Surrogate-model predictions

{"formula": "4H-SiC", "case": "complex of a single Si vacancy and a single Cl interstitial at nearest-neighbour separation", "xc": "ML-predicted HSE06", "remark": "shallow levels aren't counted", "transition level below conduction band (0/-1) [eV]": 1.27}
{"formula": "polar orthorhombic HfO2", "sg": "Pca21", "case": "first-neighbour pair formed by one Cd atom in place of a host Hf atom and Na substituting for Hf", "xc": "surrogate HSE06", "remark": "shallow levels aren't counted", "charge transition level (-1/-2) below the conduction band minimum [eV]": 4.75}